Machine-learning estimates, not calculations

1. Si2N2O [Cmc21], Zn interstitial [+1], orthorhombic: ML-r2SCAN diffusion barrier 0.46 eV
2. zincblende boron monoarsenide, diffusion of interstitial vanadium, q = 0: ML-estimated DFT (r2SCAN) migration barrier 2.59 eV
3. TiN [Fm-3m], chromium migration by the vacancy mechanism, rock-salt, on N's site, paired with a vacancy of N: ML-predicted r2SCAN rate-limiting migration barrier 3.86 eV
4. La2O3 [P-3m1], Li substituting La and migrating via a La vacancy in charge state -5, hexagonal: estimated r2SCAN long-range migration barrier 1.27 eV
5. ZnO [P63mc], Nb on the Zn site paired with a Zn vacancy, q = -1, wurtzite: ML-r2SCAN migration barrier 1.64 eV
6. bixbyite Sc2O3, interstitial As with charge -1: estimated r2SCAN kinetic barrier to long-range diffusion 1.17 eV
7. Si [Fd-3m], W in interstitial configuration [0], diamond-cubic: ML-r2SCAN long-range migration barrier 1.91 eV
8. rhombohedral YOF, Nb on interstitial sites with charge 0: ML-estimated r2SCAN migration barrier 1.67 eV
9. HfO2, interstitially diffusing Mn [0], monoclinic: ML-r2SCAN migration energy 2.68 eV
10. diamond, diffusing As interstitials, q = -1: surrogate HSE06 kinetic barrier to long-range diffusion 5.17 eV
11. fluorite-type NiSi2, Zn_Si bound to a nearest-neighbour Si vacancy: estimated r2SCAN migration barrier 1.83 eV
12. Ge [Fd-3m], Te migration by the interstitial mechanism, diamond-cubic, charge 0: ML-r2SCAN migration enthalpy 1.19 eV
13. YF3 [Pnma], interstitial Be carrying total charge +2, orthorhombic: ML-predicted HSE06 activation energy for migration 0.98 eV
14. Y2O3 [Ia-3], B(i) [-1], bixbyite: surrogate r2SCAN energy barrier for diffusion (excluding formation) 1.83 eV
15. hcp Ru, Ru-site Cr with an adjacent Ru vacancy: ML-estimated r2SCAN migration barrier 2.15 eV
16. wurtzite BeO, mobile interstitial W in charge state +1: ML-r2SCAN diffusion barrier 1.55 eV